Output of a DFT surrogate for real and hypothetical materials (not calculations).

Ti4CoNi9Ge9Rh in P4/mmm by ML-r²SCAN => log moment slope with log volume 3.76
Co3Ag3Ni2 in P-62m by ML-r²SCAN => width of hyperbolic range 0.000 eV
PbSr2CrO5 in I4/mcm, at 300 K by ML-r²SCAN+U => frequency below which heat is carried (90%) 290 cm-1
YSc7In24S48 in R3 by ML-r²SCAN => widest phonon gap 8 cm-1
Zr8ON2 in C2/m by ML-r²SCAN => Debye temperature 417 K
Sr3Ca2Al8Cu5Sn in P-6m2 by ML-r²SCAN => highest plasma frequency 4.11 eV
NaLi6La4V8O24 in Pmm2 by ML-r²SCAN => states at Fermi level 0.139 per eV per atom
CaV4O6 in Cmcm by ML-r²SCAN+U => predicted gap slope with log volume 1.28 eV
Zr3Ga2 in C2/m by ML-r²SCAN => absorption of a small sphere in water (700 to 1350 nm) 6.13 μm²/μm³
C2H9GeNO in Pnma, at 300 K by ML-r²SCAN => lattice thermal conductivity 1.70 W/(m K)
CuNaF5 in P-1 by ML-r²SCAN => predicted least direct gap 0.78 eV
MnAg2Ti9 in P4/mmm by ML-r²SCAN => hydrostatic bulk modulus 113 GPa
Hf2Ti2C2O2N in R-3m by ML-r²SCAN => density 8.40 g/cm³
BiTe2 in C2/m by ML-r²SCAN+rVV10 shifted to the HSE06 gap => efficiency of an ideal solar cell 0.5 μm thick by direct absorption 18.1 %
TiS2Ir in Immm by ML-r²SCAN => Poisson ratio 0.292
SrAl2As2 in P-1 by ML-r²SCAN+SOC => valence spin splitting 0.00 meV